ML estimates for known or invented materials (not simulated directly)

amorphous Al-Zr-O-N (cation ratio Al:Zr = 86:14, N/(N+O) = 0.16) / ML-r²SCAN+rVV10 (remark: a learned potential made the glass) / density: 3.55 g/cm³
amorphous Pd87Ba13 oxide / ML-r²SCAN+rVV10 (remark: a learned potential made the glass) / density: 5.92 g/cm³
amorphous Ga–Sn–Ge–Te (24 at.% Ga, 20 at.% Sn, 12 at.% Ge and 44 at.% Te) / ML-r²SCAN+rVV10 (remark: a learned potential made the glass) / density: 5.66 g/cm³
amorphous Si–Sb–Te (51 at.% Si, 15 at.% Sb and 34 at.% Te) / ML-r²SCAN+rVV10 (remark: a learned potential made the glass) / density: 4.30 g/cm³
amorphous Ge–As–S (28 at.% Ge, 12 at.% As and 60 at.% S) / ML-r²SCAN+rVV10 (remark: a learned potential made the glass) / density: 3.00 g/cm³
amorphous Sb25Ba9Te66 / ML-r²SCAN+rVV10 (remark: a learned potential made the glass) / density: 5.76 g/cm³
amorphous Co73La18Y9 oxide / ML-r²SCAN+rVV10 (remark: a learned potential made the glass) / density: 5.84 g/cm³
amorphous Si–As–S (4 at.% Si, 3 at.% As and 93 at.% S) / ML-r²SCAN+rVV10 (remark: a learned potential made the glass) / density: 2.06 g/cm³